Surrogate-model predictions

Crystal	Symmetry	Case	Functional	Result
ZnGaInO4	P2/m, #10	Be–Si defect pair (Be_{Zn}–Si_{Zn}), ordered alloy structure	estimated HSE06	complex binding energy (Fermi level in the middle of the gap, positive = bound) 0.15 eV
cubic diamond (C)	-	O–Fe defect pair (O_{C}–Fe_{i})	ML-predicted HSE06	complex binding energy ((O_{C}-Fe_{i})¹⁺ formed from O_{C}⁰ + Fe_{i}¹⁺, positive = bound) 2.99 eV
zircon-type HfSiO4	-	Ta–Te defect pair (Ta_{Hf}–Te_{O})	ML-predicted HSE06	complex binding energy (Fermi level in the middle of the gap, positive = bound) 0.62 eV
monoclinic ZrO2	P21/c	P on Zr's site next to Sn on Zr's site	ML-predicted HSE06	complex binding energy ((P_{Zr}-Sn_{Zr})⁵⁻ formed from P_{Zr}³⁻ + Sn_{Zr}²⁻, positive = bound) -0.37 eV
quartz (SiO2)	P3_221, #154	vacancy–H defect pair (V_{Si}–H_{i})	estimated HSE06	complex binding energy ((V_{Si}-H_{i})²⁻ formed from V_{Si}³⁻ + H_{i}¹⁺, positive = bound) 5.19 eV
monoclinic HfO2	P2_1/c, #14	Cr–O defect pair (Cr_{i}–O_{i})	ML-estimated HSE06	complex binding energy ((Cr_{i}-O_{i})⁰ formed from Cr_{i}²⁺ + O_{i}²⁻, positive = bound) 1.65 eV
zinc-blende GaAs	F-43m	Sr on Ga's site next to interstitial H	ML-HSE06	complex binding energy (neutral defects, positive = bound) 2.14 eV
GaN	-	P–Se defect pair (P_{N}–Se_{N})	surrogate HSE06	complex binding energy (Fermi level at the valence band maximum, positive = bound) -0.15 eV
h-BN	P6_3/mmc, #194	Ge–Y defect pair (Ge_{B}–Y_{B})	ML-HSE06	complex binding energy ((Ge_{B}-Y_{B})⁰ formed from Ge_{B}⁰ + Y_{B}⁰, positive = bound) 0.48 eV
tungstenite (WS2)	P6_3/mmc, #194	Ga–H defect pair (Ga_{W}–H_{i})	estimated HSE06	complex binding energy ((Ga_{W}-H_{i})⁰ formed from Ga_{W}¹⁻ + H_{i}¹⁺, positive = bound) 0.98 eV
2H-MoS2	P63/mmc	Nb on Mo's site next to Nb on Mo's site	surrogate HSE06	complex binding energy ((Nb_{Mo}-Nb_{Mo})²⁻ formed from Nb_{Mo}¹⁻ + Nb_{Mo}¹⁻, positive = bound) -0.53 eV
romarchite (SnO)	-	I–Y defect pair (I_{O}–Y_{Sn})	ML-predicted HSE06	complex binding energy ((I_{O}-Y_{Sn})²⁺ formed from I_{O}¹⁺ + Y_{Sn}¹⁺, positive = bound) -0.13 eV